Learned estimates of DFT results for possibly hypothetical materials:

According to ML-r²SCAN, the (100) surface of RaAg2SnSe4 (Ama2) has an ionisation energy of 4.4 eV.
According to ML-r²SCAN, the PdPo₂Si₂₁O₄₈(001) surface (C2) has an ionisation energy of 7.0 eV.
According to ML-r²SCAN+U, the (11-2) surface of Au2NbF7 (C2) has an ionisation energy of 7.4 eV.
According to ML-r²SCAN, the SnCa₂Se₃(011̄4) surface (P3̄m1) has an ionisation energy of 4.3 eV.
At the ML-r²SCAN level, the ThScMgN₃(131) surface (C2/m) shows an ionisation energy of 3.3 eV.
According to ML-r²SCAN+D4, the BiAsO₂S(010) surface (P2₁/c) has an ionisation energy of 5.7 eV.
According to ML-r²SCAN, the (100) surface of Rb3Ce2US6 (C2/m) has an ionisation energy of 1.6 eV.
At the ML-r²SCAN+rVV10 level, the BiRb₃S₃(100) surface (P2₁3) shows an ionisation energy of 4.1 eV.
At the ML-r²SCAN+rVV10 level, the ordered Mg₀.₂Zn₀.₈S(011̄1) surface (P3m1) shows an ionisation energy of 6.3 eV.
At the ML-r²SCAN+rVV10 level, the GaTeCl(001) surface (Pmna) shows an ionisation energy of 7.0 eV.
At the ML-r²SCAN level, the (130) surface of SrAl2O4 (Cmcm) shows an ionisation energy of 4.6 eV.
At the ML-r²SCAN level, the (112) surface of MgH2P2O7 (C2/c) shows an ionisation energy of 8.1 eV.
At the ML-r²SCAN level, the TiRhLaPbO₆(011̄5) surface (R3) shows an ionisation energy of 5.0 eV.
At the ML-r²SCAN level, the Cs₄Rb₂Mg₂Te₂Pb₃(101) surface (P2₁/m) shows an ionisation energy of 2.1 eV.
According to ML-r²SCAN, the In₃AsTe₃(111̄) surface (Cm) has an ionisation energy of 5.4 eV.
According to ML-r²SCAN, the FeAl₃As₄O₁₆(011̄) surface (P1̄) has an ionisation energy of 7.9 eV.
According to ML-r²SCAN, the (21-31) surface of Li3Be13P11 (R-3c) has an ionisation energy of 4.2 eV.
At the ML-r²SCAN+rVV10 level, the (101) surface of GeBr2 (P21/m) shows an ionisation energy of 6.4 eV.
At the ML-r²SCAN level, the Cu₂RbH₃(041) surface (Cmcm) shows an ionisation energy of 3.4 eV.
According to ML-r²SCAN, the (100) surface of Ba2NbO(VO4)2F (P21) has an ionisation energy of 6.8 eV.
According to ML-r²SCAN, the ordered OsGa₂.₅Al₀.₅(010) surface (Cmm2) has an ionisation energy of 4.6 eV.
At the ML-r²SCAN+rVV10 level, the CuGeTaSe₄(100) surface (I4̄) shows an ionisation energy of 5.4 eV.
At the ML-r²SCAN level, the Fe₂Si₂Po₂O₃F₈(101) surface (C2) shows an ionisation energy of 5.1 eV.
According to ML-r²SCAN, the VCa₃Te₃(010) surface (Cmcm) has an ionisation energy of 3.6 eV.
According to ML-r²SCAN+rVV10, the CdScCaLiS₄(111) surface (P2/m) has an ionisation energy of 5.4 eV.
According to ML-r²SCAN+rVV10, the ZnTl₂SiTe₄(101̄) surface (P2₁/m) has an ionisation energy of 4.5 eV.
At the ML-r²SCAN+rVV10 level, the SnFe₂MgN₄(110) surface (Pmn2₁) shows an ionisation energy of 4.7 eV.
At the ML-r²SCAN+rVV10 level, the (100) surface of BaHf2SnS6 (C2/m) shows an ionisation energy of 4.9 eV.
At the ML-r²SCAN+rVV10 level, the NaKGeP₂(011) surface (P1̄) shows an ionisation energy of 3.4 eV.
At the ML-r²SCAN level, the (100) surface of K2GeMo3O12 (C2) shows an ionisation energy of 6.9 eV.
At the ML-r²SCAN level, the (0001) surface of Al2AsTe (P-3m1) shows an ionisation energy of 4.9 eV.
At the ML-r²SCAN level, the ordered CdTe₀.₂₅Se₀.₇₅(102) surface (I4̄2m) shows an ionisation energy of 5.8 eV.